# Values estimated by a neural network for possibly hypothetical materials (not calculations)

ML-r2SCAN+rVV10 predicts that orthorhombic PuMgSiSnSb₃ (Cmmm, orthorhombic) has a cohesive energy per atom of 3.48 eV/atom. ML-DFT (r2SCAN) predicts that monoclinic Ga₅C₃₆N₅ (C2/c, monoclinic) has a cohesive energy per atom of 6.86 eV/atom. ML-r2SCAN+rVV10 predicts that monoclinic Ba₄IrMn (C2/c, monoclinic) has a cohesive energy per atom of 3.35 eV/atom. ML-DFT (r2SCAN) predicts that orthorhombic SnNb₃O₈ (Pmmm, orthorhombic) has a cohesive energy per atom of 6.33 eV/atom. ML-DFT (r2SCAN) predicts that SrNi4As12 (Im-3) has a cohesive energy per atom of 3.51 eV/atom. ML-r2SCAN+rVV10 predicts that monoclinic As₃PH₈Au₂S₄N₆ (Cc, monoclinic) has a cohesive energy per atom of 3.59 eV/atom. ML-r2SCAN+rVV10 predicts that orthorhombic KZr₂AlSiTe₂ (Pmn2₁, orthorhombic) has a cohesive energy per atom of 4.66 eV/atom. ML-DFT (r2SCAN) predicts that Sr3Si5 (P-62m) has a cohesive energy per atom of 4.00 eV/atom. ML-DFT (r2SCAN) gives orthorhombic Y₃AgGa (Cmcm, orthorhombic) a cohesive energy per atom of 4.02 eV/atom. ML-DFT (r2SCAN) gives tetragonal Y₂MgIr₂ (P4/mbm, tetragonal) a cohesive energy per atom of 5.53 eV/atom. ML-DFT (r2SCAN) predicts that tetragonal Sr₂Ag₄Si₃Sn (P4̄m2, tetragonal) has a cohesive energy per atom of 3.45 eV/atom. ML-DFT (r2SCAN) predicts that tetragonal MnPt₂Rh (P4/mmm, tetragonal) has a cohesive energy per atom of 5.44 eV/atom. ML-r2SCAN+rVV10 gives KYSnO4 (P21/m) a cohesive energy per atom of 5.46 eV/atom. ML-DFT (r2SCAN) predicts that tetragonal Ag₃Ga (I4/mmm, tetragonal) has a cohesive energy per atom of 2.83 eV/atom. ML-r2SCAN+rVV10 predicts that tetragonal BiSbS₄ (I4̄2m, tetragonal) has a cohesive energy per atom of 3.11 eV/atom. ML-DFT (r2SCAN) gives monoclinic CuAlSi₂O₆ (C2/c, monoclinic) a cohesive energy per atom of 6.05 eV/atom. ML-DFT (r2SCAN) gives orthorhombic ScAg₃As (Cmcm, orthorhombic) a cohesive energy per atom of 3.42 eV/atom. ML-DFT (r2SCAN) predicts that triclinic ZrScInAu₅ (P1, triclinic) has a cohesive energy per atom of 4.27 eV/atom. ML-DFT (r2SCAN) gives tetragonal LiCo₂S₄ (I4₁/amd, tetragonal) a cohesive energy per atom of 3.88 eV/atom. ML-DFT (r2SCAN) gives hexagonal Mg₃Ir₂MoIn₃ (P6̄2m, hexagonal) a cohesive energy per atom of 3.72 eV/atom. ML-DFT (r2SCAN) gives tetragonal Mg₂CoO₄ (P4₁22, tetragonal) a cohesive energy per atom of 4.95 eV/atom. ML-DFT (r2SCAN) predicts that cubic LiInAl₄Se₈ (F4̄3m, cubic) has a cohesive energy per atom of 3.73 eV/atom. ML-DFT (r2SCAN) gives monoclinic Sc₇Sb₇PIrSe₂₉ (P2, monoclinic) a cohesive energy per atom of 3.77 eV/atom. ML-DFT (r2SCAN) predicts that tetragonal YTi₂MnFe₃Sn₂ (P4mm, tetragonal) has a cohesive energy per atom of 4.34 eV/atom.